README: all listed values are machine-learned estimates of what the stated method would give and should not be cited as calculations or measurements. Some random noise has been added.

We report the surrogate r2SCAN relaxed separation work for Pt(111) on fluorite-type CeO2(111) with S at 1/2 monolayer coverage trapped beneath the film (remark: not checked against measurements) as about 0.3 J/m².
Our surrogate r2SCAN+rVV10 estimate of the relaxed work of adhesion for Ru(0001) on PdCoO2(01-12) (delafossite structure) with 7.3 atoms of S per square nanometre between them (remark: this method has passed no lab check, and failed one on pairs that react) is about 0.6 J/m2.
Turning to a film of Cu(001) on rock salt-type TiN(001) with a sheet density of 2.5e14 B atoms per cm² at the interface (remark: this method has passed no lab check, and failed one on pairs that react), the surrogate r2SCAN+rVV10 film-substrate work of separation (including relaxation, with the impurity remaining on the surface where it is more stable) amounts to 2.4 J/m².
For the impurity-modified work of separation for Cu(111) bonded to MoO2(010) (tugarinovite structure) with 7.4 P atoms per square nanometre in between (remark: not checked against measurements), the surrogate r2SCAN value is 0.28 J/m².
Note that the surrogate r2SCAN relaxed work of adhesion for the Cu(111)/TaSi2(0001) (C40 structure) stack with O at 10.2 atoms per nm² between the layers (remark: not checked against measurements) is 0.5 J/m².
